Estimates, from a fitted model

# ML-estimated rigidity [GPa]; ML-estimated highest phonon frequency [cm⁻¹]
Nb₂CuF₁₂: 14.7 784
Fe₀.₉₈Ni₀.₀₂: 78 305
Zr₀.₇₅Ti₀.₂₅C₀.₉₄: 170 601
CrFeH6: 49.6 1830
TiMn2Se4: 29.5 269
Ga0.64In0.16Co6.32Nb0.88: 76 296
MgKNi2Sb2: 22.9 290
AlCo₂B₂: 119 789
AlScB₂O₆: 112 1259
W₀.₉₇Bi₀.₀₃O₃: 76 1033
Nd₂NbVO₈: 49.1 868
InSiW: 96 386
TiO₀.₀₄₈₂C₀.₉₁₅₈: 193 636
Ti₃Si₀.₉Ge₀.₁C₂: 141 676
GaOF: 69 763
MnTmTa: 45.1 273
Ga₀.₈₇Fe₁.₁₃O₃: 79 708
CuWN2: 85 843
Ruddlesden-Popper Al₂Ho₂SrO₇: 111 761
Ba₀.₈₉K₀.₁₁Fe₂As₂: 36.8 270
Zr₃K: 16.6 224
Co₃Ge₂F₁₅: 31.1 650
CuCo₃: 69 275
Sr0.02Al2Zn0.98O4: 106 769
Sb0.2919Y0.6811Te: 31.5 167
V₅GeB₂: 156 662
RbBaF3: 17.4 288
Be3As2: 55 602
Nb₃.₈₃Al₀.₁₇: 35.6 255
TaMoTi: 65 290
Zr₃GeC₂: 116 600
Ca0.081Mg0.069Sc0.4387Al1.9Fe2.4863Si3O12 (space group Ia-3d): 96 1024